Al2(CN2)3 in R-3c, As on N's site by ML-r2SCAN with HSE06 band edges (remark: further charges may be stable) => (1+/0) defect level above the top of the valence band 1.4 eV